compound & functional & electron barrier [eV] \\
\hline
Al(001)/LaScO$_{3}$(001) interface & ML-r2SCAN+rVV10 with HSE06 band edges & 1.7 \\
AgMg(110) on YPO4(100) (zircon structure) & ML-r2SCAN+rVV10 with HSE06 band edges & 2.7 \\
Cd(0001)/AlF$_{3}$(11−20) interface & ML-r2SCAN+rVV10 with HSE06 band edges & 1.1 \\
W(110)/MgWO$_{4}$(−111) interface & ML-r2SCAN+rVV10 with HSE06 band edges & 0.8 \\
Zr(0001) on Mg-ended KMgF3(001) (cubic perovskite structure) & ML-r2SCAN+rVV10 with HSE06 band edges & 3.2 \\
Cr(110) on LaScO3(100) (orthorhombic perovskite structure) & ML-r2SCAN+rVV10 with HSE06 band edges & 1.4 \\
TiN(001) on ScPO4(100) (zircon structure) & ML-r2SCAN+rVV10 with HSE06 band edges & 1.2 \\
Pd(111)/SnO$_{2}$(110) interface & ML-r2SCAN+rVV10 with HSE06 band edges & 0.2 \\
Au(001) on AlF3(11−20) (rhombohedral trifluoride structure) & ML-r2SCAN+rVV10 with HSE06 band edges & 2.0 \\
Zn(0001)/CaF$_{2}$(111) interface & ML-r2SCAN+rVV10 with HSE06 band edges & 3.7 \\
TiAl(101)/Mg$_{2}$SiO$_{4}$(100) interface & ML-r2SCAN+rVV10 with HSE06 band edges & 2.6 \\
Mg(0001)/GaPO$_{4}$(01−12) interface & ML-r2SCAN+rVV10 with HSE06 band edges & 1.8 \\
La(111)/MgCO$_{3}$(10−14) interface & ML-r2SCAN+rVV10 with HSE06 band edges & 1.6 \\
Ni(111)/corundum-type In$_{2}$O$_{3}$(01−12) interface & ML-r2SCAN+rVV10 with HSE06 band edges & -0.1 \\
W(110)/PbWO$_{4}$(001) interface & ML-r2SCAN+rVV10 with HSE06 band edges & 1.5 \\
K(110)/Y$_{2}$SiO$_{5}$(001) interface & ML-r2SCAN+rVV10 with HSE06 band edges & 1.9 \\